Values estimated by a neural network for materials that may not exist (not first-principles results):

[ML-r2SCAN+rVV10 and r2SCAN] Cu₇Gd₃S₁₁Se₆Sr₅Th₂ (space group P-1, triclinic): strongest infrared line wavenumber = 216 cm^-1
[ML-r2SCAN+rVV10] CoAl(110) on IrO2(100) (rutile structure) (remark: this method failed a lab check): adhesion energy Wad (capped at twice the metal's surface energy) = 3.63 J/m²